Neural-network predictions for possibly hypothetical materials

BaYO4B (No. 12) by ML-r2SCAN => electron effective mass 0.80 m_e
In2Al6PN7 (No. 1), antisite N on the Al sublattice (NAl) by ML-HSE06 (remark: further charges may be stable) => (+/0) donor level above the valence band 1.65 eV